{"compound": "Ca2SrBN3 (110) surface", "space_group": "P4/mmm", "system": "from the bulk band edges", "method": "ML-HSE06 hybrid DFT", "CBM depth below vacuum [eV]": 1.10}